Properties predicted by machine learning (not calculations):

B1 HoS(100)/hexagonal BaAgP(10-10) interface by ML-r2SCAN+rVV10 (remark: this method failed a lab check) → ideal work of separation 0.8 J/m2
tetragonal Ir3Si(001)/half-Heusler HoNiSb(100) interface by ML-r2SCAN+rVV10 (remark: this method failed a lab check) → ideal work of separation 3.6 J/m2
Pm-3m LaSn3(100) on Fm-3m BaF2(110) by ML-r2SCAN+rVV10 (remark: this method failed a lab check) → ideal work of separation 0.6 J/m2
anti-ThCr2Si2-type Gd2BiO2(101)/rhombohedral BiAlO3(11-20) interface by ML-r2SCAN+rVV10 (remark: this method failed a lab check) → ideal work of separation 1.8 J/m2